{"formula": "ScSiBO5", "sg": "P3121", "xc": "ML-r2SCAN", "bulk modulus [GPa]": 164}
{"formula": "Li2Be2MnAl2O7", "sg": "P21", "case": "F atom occupying an O lattice site (F_O)", "xc": "ML-HSE06", "remark": "further charges may be stable", "(1+/0) level relative to the valence band maximum [eV]": 4.46}